Approximate values from a learned model for known or invented materials:

Within ML-r2SCAN, Sc3Pd4In in P4/mmm (remark: probably metallic, and in good metals electrons carry most of the heat) is found to have a minimum lattice thermal conductivity of 0.747 W/(m K).

Within ML-r2SCAN, RhGaYGe₂ in I4̄m2, #119 (remark: probably metallic, and in good metals electrons carry most of the heat) is found to have a minimum lattice thermal conductivity of 0.771 W/(m K).